Estimated by a model fitted to DFT

With surrogate DFT-r2SCAN, we obtain for As migration by the interstitial mechanism in HfO2 (P21/c) (monoclinic, charge +1) a migration barrier of 2.77 eV.